According to ML-r2SCAN+rVV10 with HSE06 band edges, 1L WSSe (S side down)/Td-WTe2 (remark: this method failed a lab check) has a φBn of 0.59 eV. At the ML-r2SCAN+rVV10 with HSE06 band edges level, 1L α-In2Se3 (tetrahedral In down)/Mg(10-10) (remark: this method failed a lab check) shows a φBn of 0.01 eV. At the ML-r2SCAN+rVV10 with HSE06 band edges level, 1L ZrNCl/Tl(10-10) (remark: this method failed a lab check) shows a φBn of 0.13 eV. According to ML-r2SCAN+rVV10 with HSE06 band edges, 1L arsenene/Bi(0001) (remark: this method failed a lab check) has a φBn of 0.52 eV. According to ML-r2SCAN+rVV10 with HSE06 band edges, 1L MoS2/TaS2 (remark: this method failed a lab check) has a φBn of 1.71 eV. At the ML-r2SCAN+rVV10 with HSE06 band edges level, 1L ZrNCl/Nb(110) (remark: this method failed a lab check) shows a φBn of -0.15 eV. At the ML-r2SCAN+rVV10 with HSE06 band edges level, monolayer MoS2 on Ru(10-11) (remark: this method failed a lab check) shows a φBn of 0.84 eV. According to ML-r2SCAN+rVV10 with HSE06 band edges, 1L h-BN/Pd(100) (remark: this method failed a lab check) has a φBn of 2.88 eV. At the ML-r2SCAN+rVV10 with HSE06 band edges level, 1L PtTe2/Sn(100) (remark: this method failed a lab check) shows a φBn of 0.68 eV. At the ML-r2SCAN+rVV10 with HSE06 band edges level, 1L TiS3/Pd(111) (remark: this method failed a lab check) shows a φBn of 0.33 eV. At the ML-r2SCAN+rVV10 with HSE06 band edges level, monolayer GeSe on Re(0001) (remark: this method failed a lab check) shows a φBn of 0.90 eV. According to ML-r2SCAN+rVV10 with HSE06 band edges, 1L TiS3/IrO2(110) (remark: this method failed a lab check) has a φBn of 0.15 eV.